{"formula": "Au5Zn4Sn", "sg": "P4/mmm", "xc": "ML-DFT (r2SCAN)", "shear modulus G [GPa]": 16.4}
{"formula": "CuCr5Se8", "sg": "C2/m", "xc": "ML-DFT (r2SCAN)", "shear modulus G [GPa]": 31.6}
{"formula": "Mg30CrSnTe10Se22S2", "sg": "Cm", "xc": "ML-r2SCAN+rVV10", "bulk modulus K [GPa]": 42.5}
{"formula": "La4WSi5O18", "sg": "P1", "xc": "ML-HSE06, on the structure from r2SCAN", "high-frequency dielectric constant (HSE06)": 3.14}
{"formula": "Zr2FeNi2Mo5C", "sg": "C2/m", "xc": "ML-DFT (r2SCAN)", "shear modulus G [GPa]": 91}
{"formula": "PdPt7Se8", "sg": "P-4", "case": "temperature: 300", "xc": "ML-DFT (r2SCAN)", "isotopically pure average lattice thermal conductivity at 300 K (r2SCAN, BTE) [W/(m·K)]": 16.0}
{"formula": "Ni2BeSi3", "sg": "P-4m2", "xc": "ML-DFT (r2SCAN)", "predicted electronic band gap [eV]": 0.00}
{"formula": "Co2Si contact on β-Ga2O3(001)", "xc": "ML-DFT (r2SCAN)", "interface energy E_int [J/m²]": 1.95}
{"formula": "C6H12CuN6O10", "sg": "P-1", "xc": "ML-r2SCAN+rVV10", "predicted electronic band gap [eV]": 1.73}
{"formula": "CaF2(110)/Ti(0001) interface", "xc": "ML-r2SCAN+rVV10", "remark": "this method failed a lab check", "work of separation (WoS) [J/m²]": 1.00}
{"formula": "TaAgTe2S", "sg": "R3m", "case": "Ag migration by the interstitial mechanism, charge: 1, path: the easiest", "xc": "ML-HSE06 on a learned potential's paths", "diffusion barrier [eV]": 0.26}
{"formula": "TiGe", "sg": "Pnma", "xc": "ML-DFT (r2SCAN)", "resistivity ρ at 300 K [micro-ohm cm]": 31.0}
{"formula": "Th3MoN6", "sg": "Cmc21", "xc": "ML-DFT (r2SCAN)", "isotopically pure average lattice thermal conductivity at 300 K (r2SCAN, BTE) [W/(m·K)]": 5.2}
{"formula": "junction between AlxGa1−xN (x = 0.0625) and In0.0625Al0.6875Ga0.25N on Al0.1875Ga0.8125N(10−10)", "xc": "ML-HSE06+SOC", "remark": "this method failed a lab check", "VBO (first layer − the second layer) [eV]": 0.37}
{"formula": "Ti2Ag3Cu3", "sg": "R32", "xc": "ML-DFT (r2SCAN)", "ΔE_f [eV/atom]": 0.04}
{"formula": "YSeI", "sg": "Pmmn", "xc": "ML-r2SCAN+rVV10", "hole effective mass m_h* [m₀]": 0.71}